Predictions of a model fitted to DFT for materials that may not exist (not calculations)

## Ba$_2$CuO$_3$ (space group Immm)
ML-r²SCAN+U and HSE06 results
ε$_s$: 15.4

## Ti$_7$Mg$_{10}$S$_2$ (space group P-6m2)
ML-DFT (r2SCAN) results
estimated band-gap energy: 0.00 eV

## amorphous lanthanum-germanium-arsenic-sulfur (5 at.% La, 22 at.% Ge, 16 at.% As and 57 at.% S)
ML-r²SCAN+D3 results
remark: a learned potential made the glass
formation energy E$_f$: -0.30 eV/atom

## a-Zn-Zr-Sn-O (cation ratio Zn:Zr:Sn = 53:33:14)
ML-DFT (r2SCAN) results
remark: a learned potential made the glass
dielectric constant κ (static): 17.6

## InGaSb (In content 25%)/AlAsSb (Sb content 87.5%) interface grown on GaSb(001)
ML-HSE06 with spin–orbit coupling results
remark: this method failed a lab check
VBO (In$_{0.25}$Ga$_{0.75}$Sb relative to AlAs$_{0.125}$Sb$_{0.875}$): 0.60 eV

## K$_{0.5}$Ag$_{0.5}$SbO$_3$/KTaO$_3$ interface grown on K$_{0.5}$Ag$_{0.5}$TaO$_3$(001)
an ML model of a dielectric-dependent hybrid with spin–orbit coupling results
remark: this method failed a lab check
CBO (KTaO$_3$ relative to K$_{0.5}$Ag$_{0.5}$SbO$_3$): 2.11 eV

## HfGe2 on GaN(10-10)
ML-DFT (r2SCAN) results
areal energy density of the interface: 0.45 J/m2

## Na$_3$B$_3$S$_{10}$ (space group P-1), (112) slab
ML-DFT (r2SCAN) results
surface energy γ: 0.18 J/m2

## Be/GaSb(110) Schottky contact
ML-DFT (r2SCAN) results
areal energy density of the interface: 1.65 J/m2

## TlLi$_4$Ca$_4$(AsO$_4$)$_4$F (space group P1)
ML-r²SCAN, quasi-harmonic to first order results
average linear CTE at room temperature (r2SCAN): 15.6 10⁻⁶/K

## LaAl0.75Y0.25O3/NaTaO3 on BaSnO3(001)
an ML model of a dielectric-dependent hybrid with spin–orbit coupling results
remark: this method failed a lab check
CBO (NaTaO$_3$ relative to LaAl$_{0.75}$Y$_{0.25}$O$_3$): -2.13 eV

## La$_3$AlTiSe$_7$ (space group P6$_3$)
ML-hybrid DFT (HSE06) results
estimated band-gap energy: 1.27 eV